amorphous yttrium tantalum oxide (Ta/(Y+Ta) = 0.49) | ML-r2SCAN+rVV10 (remark: a learned potential made the glass) | density 6.89 g/cm³
a-Al–Sr–Sb–Se (29 at.% Al, 17 at.% Sr, 33 at.% Sb and 21 at.% Se) | ML-r2SCAN with HSE06's shift (remark: a learned potential made the glass; this method failed a lab check) | predicted Tauc gap 1.44 eV